# Learned estimates of DFT results for real and hypothetical materials

formula	symmetry	method	remark	result
trigonal Hf₇Rh₂B₁₁	P3̄m1	ML-r²SCAN	-	solar absorptance αs (opaque) 46 %
Sr6ZnIn5	Cmmm	ML-r²SCAN	-	average imaginary part of the interband relative permittivity (800–2500 nm) 21
monoclinic La₃Cu₂Ge₄	C2/m	ML-r²SCAN	-	Pugh ratio (K/G) 1.5
K on diamond(001)	-	ML-r2SCAN with HSE06 band edges	this method failed a lab check	p-type Schottky barrier 1.2 eV
tetragonal Zn₂TaP₃	I4̄	ML-r²SCAN	-	Poisson's ratio ν 0.33
tetragonal YMg₉Sc₃GaSn₄	P4/mmm	ML-r²SCAN	-	reflectance at 633 nm 55 %
monoclinic PdAl₈Sn₂	C2/m	ML-r²SCAN	-	predicted band gap with SOC 0.0 eV
triclinic As₂P	P1	ML-r2SCANh	-	V/N 25 A^3/atom